Machine-learning estimates, not calculations

Crystal & Theory & Remark & Ideal work of separation (W_sep) [J/m^2] \\
\hline
TaB (001)/bcc W (110) & ML-r2SCAN+rVV10 & - & 5.54 \\
P42/mnm NiF2(101) on Pnma SnSe(100) & ML-r2SCAN+rVV10 & - & 0.4 \\
Fm-3m PtIn2(110) on Pm-3m TbHg(111) & ML-r2SCAN+rVV10 & - & 2.25 \\
CuAlS2 (101)/BaTiF6 (11-20) & ML-r2SCAN+rVV10 & - & 0.46 \\
P-3m1 Ta2C(0001) on Pnma BaCl2(001) & ML-r2SCAN+rVV10 & this method failed a lab check: work of separation & 0.7 \\
AgInTe2 (110)/RbLaS2 (10-14) & ML-r2SCAN+rVV10 & - & 0.45 \\
P-3m1 CaO2H2(0001) on R3m MoS2(0001) & ML-r2SCAN+rVV10 & - & 0.27 \\
Ba3MgNb2O9 (01-11)/PtAs2 (110) & ML-r2SCAN+rVV10 & - & 0.8 \\